{"compound": "LaIr5/H-terminated diamond(110) interface", "method": "ML-r²SCAN with HSE06 band edges", "remark": "this method failed a lab check", "ΦBn [eV]": 4.15}
{"compound": "NbH2 on ZnO(10-10)", "method": "ML-r²SCAN with HSE06 band edges", "remark": "this method failed a lab check", "ΦBn [eV]": -0.03}
{"compound": "hafnium dihydride/diamond(111) interface", "method": "ML-r²SCAN with HSE06 band edges", "remark": "this method failed a lab check", "ΦBn [eV]": 4.37}
{"compound": "tantalum trialuminide/SiGe(110) interface", "method": "ML-r²SCAN with HSE06 band edges", "remark": "this method failed a lab check", "ΦBn [eV]": 0.61}
{"compound": "NbRh3 on InP(001)", "method": "ML-r²SCAN with HSE06 band edges", "remark": "this method failed a lab check", "ΦBn [eV]": 0.43}
{"compound": "Mo5Si3 on InAs(110)", "method": "ML-r²SCAN with HSE06 band edges", "remark": "this method failed a lab check", "ΦBn [eV]": -0.48}
{"compound": "YGe/c-BN(001) interface", "method": "ML-r²SCAN with HSE06 band edges", "remark": "this method failed a lab check", "ΦBn [eV]": 3.46}
{"compound": "PtSb on Ge(110)", "method": "ML-r²SCAN with HSE06 band edges", "remark": "this method failed a lab check", "ΦBn [eV]": 0.68}
{"compound": "tantalum trialuminide/zinc oxide (0001) interface", "method": "ML-r²SCAN with HSE06 band edges", "remark": "this method failed a lab check", "ΦBn [eV]": -0.64}
{"compound": "Ta2Ni/O-terminated diamond(100) interface", "method": "ML-r²SCAN with HSE06 band edges", "remark": "this method failed a lab check", "ΦBn [eV]": 3.00}
{"compound": "lutetium diboride/germanium(111) interface", "method": "ML-r²SCAN with HSE06 band edges", "remark": "this method failed a lab check", "ΦBn [eV]": 0.45}
{"compound": "Hf5Si3/silicon(110) interface, with interfacial Al", "method": "ML-r²SCAN with HSE06 band edges", "remark": "this method failed a lab check", "ΦBn [eV]": 0.41}
{"compound": "NbZn3/AlGaN2(0001) interface", "method": "ML-r²SCAN with HSE06 band edges", "remark": "this method failed a lab check", "ΦBn [eV]": 1.77}
{"compound": "Ti3Rh5/aluminum antimonide (110) interface", "method": "ML-r²SCAN with HSE06 band edges", "remark": "this method failed a lab check", "ΦBn [eV]": 0.97}
{"compound": "nickel monoboride/Cd2SeTe(110) interface", "method": "ML-r²SCAN with HSE06 band edges", "remark": "this method failed a lab check", "ΦBn [eV]": -0.15}
{"compound": "α-FeSi2/germanium(110) interface", "method": "ML-r²SCAN with HSE06 band edges", "remark": "this method failed a lab check", "ΦBn [eV]": 0.57}